an ML model of the study of adsorption in HSE06+D4 (starting from r2SCAN's structures) predicts that the (001) surface of Ti2SiAs3 (P-4m2) has an energy of adsorption of oxygen from D4-corrected HSE06 of 0.50 eV.

an ML model of the study of adsorption in HSE06+D4 (starting from r2SCAN's structures) gives the (001) surface of RbPrPdO3 (C2/m) an energy of adsorption of CO from the D4-corrected HSE06 hybrid functional of -0.51 eV.

ML-BEEF-vdW, on RPBE's structures predicts that the (001) surface plane of Na2Sc3W11N21 (No. 12) has a BEEF-vdW oxygen adsorption energy E_ads of 0.88 eV.

an ML model of the study of adsorption in HSE06+D4 (starting from r2SCAN+rVV10's structures) gives the (013) surface plane of GaSbTe2 (No. 62) an energy of adsorption of oxygen from D4-corrected HSE06 of 1.04 eV.

ML-RPBE gives the (001) surface plane of LaPt2Ga3 (No. 63) a RPBE ΔE_ads(*H) of -0.18 eV.

ML-RPBE predicts that the (10-11) surface plane of BaZn2P2 (No. 164) has a RPBE ΔE_ads(*H) of 0.80 eV.

ML-RPBE gives the (10-10) surface plane of ZrFe2Ga (No. 164) a RPBE ΔE_ads(*H) of -0.71 eV.

ML-BEEF-vdW, on RPBE's structures predicts that the (111) surface plane of β-cobalt metal has a CO adsorption energy (BEEF-vdW) of -1.40 eV.

an ML model of the study of adsorption in HSE06+D4 (starting from r2SCAN's structures) gives the (111) surface plane of CoPtP (No. 31) an energy of adsorption of OH from the D4-corrected HSE06 hybrid functional of -0.42 eV.

an ML model of the study of adsorption in HSE06 (starting from r2SCAN's structures) predicts that the (103) surface plane of MgZr4Ge5 (No. 87) has a H adsorption energy (HSE06) of -0.18 eV.

ML-RPBE gives the (001) surface plane of Ta8Nb2Al (No. 2) a RPBE ΔE_ads(*H) of -0.83 eV.

ML-RPBE predicts that the (111) surface plane of SrNi2 (No. 227) has a ΔE_ads(CO) at the RPBE level of -2.51 eV.

ML-RPBE gives the (100) surface of Sc4Mn3O7(AlO3) (Amm2) a RPBE ΔE_ads(*O) of 0.34 eV.

an ML model of the study of adsorption in HSE06+D4 (starting from r2SCAN's structures) predicts that the (21-30) surface of FeCo (P6/mmm) has an energy of adsorption of hydrogen from D4-corrected HSE06 of -0.78 eV.

ML-RPBE predicts that the (101) surface plane of La2Ir3AgSb4 (No. 115) has a RPBE ΔE_ads(*O) of -0.37 eV.

an ML model of the study of adsorption in HSE06 (starting from r2SCAN's structures) gives the (11-20) surface plane of Na2Co2WO6 (No. 160) a HSE06 adsorption energy of OH of 0.13 eV.

ML-RPBE gives the (01-12) surface of PdB (R-3m) a ΔE_ads(OOH) at the RPBE level of 2.75 eV.

ML-RPBE predicts that the (011) surface plane of HfZrNi (No. 46) has a RPBE ΔE_ads(*O) of -3.10 eV.

ML-RPBE gives the (100) surface plane of Co2RhIr (No. 119) a RPBE ΔE_ads(*H) of -0.44 eV.

an ML model of the study of adsorption in HSE06+D4 (starting from r2SCAN's structures) predicts that the (110) surface plane of MnZn4 (No. 229) has an energy of adsorption of NH3 from the D4-corrected HSE06 hybrid functional of -0.82 eV.

ML-RPBE gives the (01-11) surface of ZrTi2C3 (P-3m1) a RPBE ΔE_ads(*H) of -0.56 eV.

ML-RPBE predicts that the (100) surface plane of Sn2P2O7 (tin(II) diphosphate) (No. 14) has a RPBE ΔE_ads(*C) of 4.80 eV.

an ML model of the study of adsorption in HSE06 (starting from r2SCAN's structures) predicts that the (20-1) surface plane of CaPt3Bi2 (No. 12) has a S adsorption energy (HSE06) of -1.13 eV.

ML-r²SCAN predicts that the (010) surface of Mg4GaC2 (Pmna) has a r²SCAN adsorption energy of NH3 of -0.91 eV.

ML-RPBE gives the (210) surface plane of TiGeMo2S3 (No. 62) a RPBE ΔE_ads(*H) of -0.25 eV.

ML-r²SCAN gives the (0001) surface plane of Hf2NTe (No. 194) a r²SCAN adsorption energy of H2O of -1.09 eV.

an ML model of the study of adsorption in HSE06+D4 (starting from r2SCAN's structures) gives the (211) surface plane of Ta4CuSi (No. 124) an energy of adsorption of hydrogen from D4-corrected HSE06 of -1.29 eV.

ML-r²SCAN predicts that the (11-21) surface plane of Ga2Si (No. 189) has a r²SCAN adsorption energy of CH3 of 0.52 eV.

an ML model of the study of adsorption in HSE06+D4 (starting from r2SCAN's structures) predicts that the (100) surface plane of NbPtAl (No. 38) has an energy of adsorption of hydrogen from D4-corrected HSE06 of -0.76 eV.

ML-RPBE predicts that the (11-20) surface plane of PdPt2In4 (No. 148) has a RPBE ΔE_ads(*H) of -0.12 eV.

an ML model of the study of adsorption in HSE06 (starting from r2SCAN's structures) gives the (111) surface of Ho2PdSi3 (Fmmm) a HSE06 adsorption energy of CH3 of 0.28 eV.

ML-BEEF-vdW, on RPBE's structures predicts that the (100) surface plane of Mg3SiC (No. 221) has a BEEF-vdW hydrogen adsorption energy E_ads of -0.57 eV.